Estimated by a model fitted to DFT

B on C's site next to Zr on Si's site in 4H-SiC (P63mc) was studied in ML-predicted HSE06, where its binding energy (isolated defects minus complex) for EF at the CBM equals -0.21 eV. Within ML-predicted HSE06, H_i-Na_i in wurtzite aluminum nitride is found to have a binding energy (isolated defects minus complex) for (H_i-Na_i)⁺² from H_i⁺¹ + Na_i⁺¹ of -0.3 eV.